Neural-network predictions for materials that may not exist (not calculations):

Crystal, Symmetry, System, Theory, Remark, Result
YInSe2, R-3m, -, ML-HSE06, -, predicted VBM–CBM gap 1.08 eV
"tetragonal InBi(102)/CdGa₂O₄(101) [Pnma] Schottky contact, coincidence cell 2", -, -, ML-r2SCAN+rVV10 with HSE06 band edges, this method failed a lab check, n-type barrier height 0.14 eV
LaYMg₂Ag₄, P4/mmm, -, ML-r2SCAN, -, plasma frequency ω_p 4.72 eV
HgBeTe₂, P3₁, Hg self-interstitial, ML-HSE06, further charges may be stable, trap level E_t − E_v (+1/0) 0.96 eV